Estimated by a model fitted to DFT

cubic Co₂MnGa (110)/tetragonal MoO₂ (100) interface / ML-predicted r²SCAN+rVV10 / ideal work of separation (W_sep) 1.92 J m⁻²